Estimated by a model fitted to DFT

a FeCo(110)/praseodymium(0001) junction was studied in ML-predicted r²SCAN+rVV10, where its W_sep equals 3.31 J/m².